Surrogate-model predictions (not calculations).

cubic Rb3AuO(100) with a hexagonal NbN(10-11) overlayer by ML-r²SCAN+rVV10 with HSE06 band edges (remark: this method failed a lab check) => n-SBH -0.3 eV
hexagonal AlN(10-10) with a β-Mn-type Mo3Al2C(100) overlayer by ML-r²SCAN+rVV10 with HSE06 band edges (remark: this method failed a lab check) => n-SBH 2.6 eV
t-HfO2(101) with a hexagonal PdTe(0001) overlayer by ML-r²SCAN+rVV10 with HSE06 band edges (remark: this method failed a lab check) => n-SBH 2.9 eV
tetragonal AgYTe2(001) with a tetragonal TaP(001) overlayer by ML-r²SCAN+rVV10 with HSE06 band edges (remark: this method failed a lab check) => n-SBH 0.4 eV
cubic LaP(100) with a cubic ScPt3(100) overlayer by ML-r²SCAN+rVV10 with HSE06 band edges (remark: this method failed a lab check) => n-SBH -0.4 eV
P42/n Nb3Si(100) on Fm-3m SrO(100), fit 2 by ML-r²SCAN+rVV10 with HSE06 band edges (remark: this method failed a lab check) => n-SBH 0.8 eV
cubic ZnSe(100) with a cubic LaZn(100) overlayer by ML-r²SCAN+rVV10 with HSE06 band edges (remark: this method failed a lab check) => n-SBH 0.8 eV
rhombohedral CaCN2(01-12) with a L12-ordered CuAu3(110) overlayer by ML-r²SCAN+rVV10 with HSE06 band edges (remark: this method failed a lab check) => n-SBH 2.8 eV
cubic TiNiSn(110) with a body-centered cubic Mo(110) overlayer by ML-r²SCAN+rVV10 with HSE06 band edges (remark: this method failed a lab check) => n-SBH 0.0 eV
I41md NbAs(001) on Ia-3 In2O3(110) by ML-r²SCAN+rVV10 with HSE06 band edges (remark: this method failed a lab check) => n-SBH -0.5 eV
M'-type GdTaO4(001) with a MgCu2-type ZrW2(100) overlayer by ML-r²SCAN+rVV10 with HSE06 band edges (remark: this method failed a lab check; 4f levels left out) => n-SBH 1.3 eV
cubic InSb(110) with an orthorhombic Cu2SnTe3(010) overlayer by ML-r²SCAN+rVV10 with HSE06 band edges (remark: this method failed a lab check) => n-SBH 0.0 eV
rhombohedral Ca2PI(0001) with a cubic Ir(111) overlayer by ML-r²SCAN+rVV10 with HSE06 band edges (remark: this method failed a lab check) => n-SBH 1.4 eV
trigonal SiO2(01-11) with a cubic ThN(111) overlayer by ML-r²SCAN+rVV10 with HSE06 band edges (remark: this method failed a lab check) => n-SBH 2.2 eV
tetragonal CuGaS2(110) with a body-centered cubic Ta(110) overlayer by ML-r²SCAN+rVV10 with HSE06 band edges (remark: this method failed a lab check) => n-SBH 0.6 eV
trigonal BeF2(10-10) with a tetragonal Ta3B2(100) overlayer by ML-r²SCAN+rVV10 with HSE06 band edges (remark: this method failed a lab check) => n-SBH 3.3 eV